# A fitted model's guesses for real and hypothetical materials

Calculations on Sr4Dy6O13 in Amm2 with ML-r²SCAN shifted to the HSE06 gap (remark: 4f levels left out) yield a predicted absorption onset relative to the band gap of 0.606 eV.